Machine-learning estimates, not calculations

Compound, Symmetry, Case, Method, Remark, Result
cubic Y2O3, -, Hf(Y)–Sb(Y), estimated HSE06, shallow levels aren't counted, E(-3/-2) - E_VBM 5.53 eV
bixbyite In2O3, Ia-3, nitrogen interstitial defect adjacent to a vanadium interstitial defect, surrogate HSE06, shallow levels aren't counted, E(+1/+2) - E_VBM 2.39 eV
beta-Ga2O3, C2/m, Ag(Ga)–Mo(Ga), ML-estimated HSE06, shallow levels aren't counted, E(+2/+3) - E_VBM 0.57 eV
sapphire (Al2O3), -, Ba(Al)–N(O), surrogate HSE06, shallow levels aren't counted, acceptor ionization energy (-1/0) 2.9 eV
HfO2, Pca21, As on O's site next to Y on Hf's site, estimated HSE06, shallow levels aren't counted, E(+2/+4) - E_VBM 1.86 eV
rutile TiO2, P42/mnm, Hf on Ti's site next to interstitial Ni, surrogate HSE06, shallow levels aren't counted, E(+1/+2) - E_VBM 1.78 eV
hafnon (HfSiO4), -, Br(O)–N(O), ML-HSE06, shallow levels aren't counted, E(+3/+5) - E_VBM 0.54 eV
α-quartz SiO2, P3221, Te on O's site next to interstitial Cr, surrogate HSE06, shallow levels aren't counted, E(+2/+3) - E_VBM 0.01 eV
wurtzite BeO, P63mc, "Se on O's site next to interstitial vanadium (V, which isn't a vacancy)", ML-HSE06, shallow levels aren't counted, acceptor ionization energy (-1/0) 7.72 eV
zircon-type ZrSiO4, -, V(Si)–V(Si), ML-predicted HSE06, shallow levels aren't counted, E(-4/-2) - E_VBM 3.25 eV
4H-SiC, P63mc, Au on Si's site next to Ti on Si's site, ML-HSE06, shallow levels aren't counted, E(0/+1) - E_VBM 0.09 eV
ordered Hf0.5Zr0.5O2, Pc, "B(Hf)–Mn(Hf), an ordered alloy", estimated HSE06, shallow levels aren't counted, E(+2/+3) - E_VBM 0.43 eV
CuAu-I ordered In0.5Ga0.5As, -, "As(In)–Sb(Ga), an ordered alloy", ML-predicted HSE06, shallow levels aren't counted, E(0/+1) - E_VBM 0.63 eV
hexagonal La2O3, P-3m1, Br on O's site next to F on O's site, surrogate HSE06, shallow levels aren't counted, E(0/+2) - E_VBM 4.51 eV
wurtzite GaN, P63mc, O on N's site next to P on Ga's site, ML-estimated HSE06, shallow levels aren't counted, E(+1/+3) - E_VBM 1.81 eV
ZnGaInO4, P2/m, "Al(Zn)–Mg(Ga), an ordered alloy", ML-predicted HSE06, shallow levels aren't counted, E(0/+1) - E_VBM 0.06 eV